Estimated by a model fitted to DFT

[surrogate r2SCAN+rVV10] ZrSi (001)/SrHg (100): ideal work of separation = 1.63 J/m^2
[surrogate r2SCAN+rVV10] Sc₃InN (100)/Ta (110): ideal work of separation = 3.11 J/m^2
[surrogate r2SCAN+rVV10] In (001)/BiOF (001) (remark: this method failed a lab check: work of separation): ideal work of separation = 0.35 J/m^2
[surrogate r2SCAN+rVV10] TaP (101)/CaS (100) (remark: this method failed a lab check: work of separation): ideal work of separation = 0.61 J/m^2
[surrogate r2SCAN+rVV10] rhombohedral LaAlO₃ (101̄4)/cubic C (110): ideal work of separation = 1.22 J/m^2
[surrogate r2SCAN+rVV10] P63/mmc Be(0001) on R-3m KLaTe2(0001) (remark: this method failed a lab check: work of separation): ideal work of separation = 0.36 J/m^2
[surrogate r2SCAN+rVV10] HfSi₂ (010)/PtSi (100): ideal work of separation = 3.68 J/m^2
[surrogate r2SCAN+rVV10] K(110) on Mo2C(110) (ζ-Fe2N structure) (remark: this method has passed no lab check, and failed one on pairs that react): ideal work of separation = 1.06 J/m^2
[surrogate r2SCAN+rVV10] MoSi₂ (101)/TaTe₄ (100): ideal work of separation = 1.02 J/m^2
[surrogate r2SCAN+rVV10] Hf₂S (101̄0)/Lu (0001): ideal work of separation = 2.95 J/m^2
[surrogate r2SCAN+rVV10] MgAu (100)/Hf₃Al₃C₅ (0001): ideal work of separation = 2.69 J/m^2
[surrogate r2SCAN+rVV10] Th₃N₄ (0001)/cubic ZnS (110): ideal work of separation = 0.62 J/m^2